# Output of a DFT surrogate for materials that may not exist (not simulated directly)

Crystal  Space group  Method  Remark  Result
RbLa₂ScSe₄  Cmcm, #63  ML-HSE06  -  estimated band gap 0.00 eV
IrMnP4C6O6F26  P1  ML-r²SCAN+rVV10  -  B_0 14.0 GPa
TaSi₂Ge₂BiO₁₂(021) slab  Cm, #8  ML-r2SCAN  -  VBM depth below vacuum 7.35 eV
Zn0.8125Cd0.125Mg0.0625S0.3125Te0.6875/In0.8125Al0.1875As on InAs0.375P0.625(001)  -  ML-HSE06 + spin-orbit coupling  this method failed a lab check  valence band offset (first layer relative to the second layer) -0.19 eV